Estimates for ideal, clean interfaces

At the surrogate r2SCAN+rVV10 level, I4/m CsAgO (100) covered by R-3m B6As (01-12) shows an interface separation energy of 1.13 J/m^2.
According to surrogate r2SCAN+rVV10, P-3m1 Er2O2Se (0001) covered by Pn-3m Ag2O (100) has an interface separation energy of 1.05 J/m^2.